Approximate values: calculated results with some random noise added.

With the approximate HSE06 functional, the binding energy of the complex for neutral pair from neutral constituents (energy cost of separating the pair) for Sn on Si's site next to interstitial Cu in alpha-quartz SiO2 (P3221) works out to about 1.62 eV.
With exchange and correlation described by approximate HSE06, the binding energy of the complex for neutral pair from neutral constituents (energy cost of separating the pair) for W on In's site next to a vacancy of In in bixbyite In2O3 (Ia-3) is about 5.2 eV.
When a complex of a Mg-for-Ga substitution and a Li interstitial defect in wurtzite gallium nitride is treated with approximate HSE06, the binding energy of the complex for neutral pair from neutral constituents (energy cost of separating the pair) is 3.92 eV.
As for a complex of a Ca-for-Zr substitution and a La-for-Zr substitution in monoclinic zirconia (remark: the host may rearrange around Ca_Zr–La_Zr(0); the host may rearrange around Ca_Zr(0)), the binding energy of the complex for neutral pair from neutral constituents (energy cost of separating the pair) with approximate HSE06 comes out at 0.77 eV.
For a complex of a vacancy on the Al sublattice and a vacancy on the N sublattice in w-aluminum nitride (remark: v_Al can rearrange into a lower defect), we find the approximate HSE06 binding energy of the complex for neutral pair from neutral constituents (energy cost of separating the pair) to be about 5.24 eV.
The short answer is that the approximate HSE06 binding energy of the complex for neutral pair from neutral constituents (energy cost of separating the pair) for a complex of an Al-for-La substitution and an Y-for-La substitution in A-type lanthanum oxide is about -0.26 eV.
For a complex of a La-for-Hf substitution and an Y-for-Hf substitution in ferroelectric orthorhombic hafnium oxide, the approximate HSE06 binding energy of the complex for neutral pair from neutral constituents (energy cost of separating the pair) is about 0.39 eV.
Modelling a complex of a Be-for-Si substitution and a Cl-for-C substitution in 4H-silicon carbide (P6₃mc) with approximate HSE06, one finds that the binding energy of the complex for neutral pair from neutral constituents (energy cost of separating the pair) is about 6.82 eV.
System: Mg on Zn's site next to a vacancy of O in InGaZnO4 (P2/m, an ordered alloy); functional: approximate HSE06; binding energy of the complex for neutral pair from neutral constituents (energy cost of separating the pair): -0.52 eV.
This section concerns C on Si's site next to Ge on Si's site in 4H-SiC (P63mc), whose binding energy of the complex for neutral pair from neutral constituents (energy cost of separating the pair) in approximate HSE06 is 0.1 eV.
